Estimates from a network trained on simulations for known or invented materials.

Calculations on ScRu on F-terminated diamond(110) with ML-r2SCAN meta-GGA yield an interfacial energy per unit area (γ_int) of -4.9 J/m^2.

Calculations on interstitial O in BaB4O7 (space group Pmn21) with ML-DD-RSH-CAM (remark: further charges may be stable) yield a (0/+1) CTL above the VBM of 2.6 eV.

With ML-r2SCAN meta-GGA, we obtain for CoFe3Zn2 (space group P4mm) a predicted band gap Eg of 0.0 eV.

Calculations on LaAl0.25Sc0.75O3/Ba0.5Ca0.5Zr0.25Hf0.75O3 on LaAl0.25Sc0.75O3(001) with an ML model of a dielectric-dependent hybrid with spin–orbit coupling (remark: this method failed a lab check) yield a valence band offset Ev(LaAl0.25Sc0.75O3) − Ev(Ba0.5Ca0.5Zr0.25Hf0.75O3) of 0.6 eV.

Calculations on Nd8Gd12Zn5 (space group I4/m) with ML-r2SCAN meta-GGA yield a formation energy from the elements of -0.1 eV per atom.

Calculations on YbZn11 (space group I41/amd) with ML-r2SCAN meta-GGA (remark: without LO-TO splitting) yield an ω_max(Γ) of 241 cm-1.

Calculations on Ag3As2Si3P6 (space group I-43m) (temperature: 300) with ML-r2SCAN meta-GGA yield an isotopically pure average lattice thermal conductivity at 300 K (r2SCAN, BTE) of 0.9 W m⁻¹ K⁻¹.

Calculations on SiTaScOxNy glass (Si:Ta:Sc = 65:28:7, O:N = 78:22) with ML-r2SCAN meta-GGA (remark: a learned potential made the glass) yield a static dielectric constant of 9.